Q: What does ML-r²SCAN+rVV10 give for C3H6BiI2NO2 in C2/c?
A: The hydrostatic bulk modulus is 14 GPa.

Task: estimate the ML-r²SCAN result for orthorhombic Mg2ScTa11C13 in Cmcm.
Answer: hydrostatic bulk modulus 271 GPa